Surrogate-model predictions

R-3m RbLuSe2(10-14) on Pnma LaLuO3(111) by surrogate r2SCAN+rVV10 => work per unit area to separate the interface into two free surfaces 1.08 J/m²
orthorhombic TlAgTe(100)/rhombohedral RbSmO$_{2}$(10$\bar{1}$4) by surrogate r2SCAN+rVV10 => work per unit area to separate the interface into two free surfaces 0.57 J/m²